Machine-learning estimates for known or invented materials (not calculations):

ML-HSE06, on the structure from r²SCAN run on H32C27S6O11 (space group P21) finished: ε∞ (HSE06) = 2.7
ML-HSE06 hybrid DFT run on Cu3LaO6 (space group Cc) finished: ε∞ = 6.9
ML-r²SCAN and HSE06 run on InNb6ScO12 (space group P-31c) finished: ε∞ = 7.4
ML-r²SCANh run on Ti4Al3Na5O12 (space group C2/m) finished: ε∞ = 4.5
ML-HSE06, on the structure from r²SCAN+U run on V2FeO6 (space group C2/c) finished: ε∞ (HSE06) = 4.3
ML-r²SCAN+rVV10 and HSE06 run on ZnC10N2H8F3 (space group P63/mmc) finished: ε∞ = 2.8
ML-r2SCAN meta-GGA run on Ca3BN3 (space group P63/mmc) finished: ε∞ = 4.3
ML-r2SCAN meta-GGA run on lanthanum polyphosphate (space group Cc) finished: ε_elec from r2SCAN = 2.5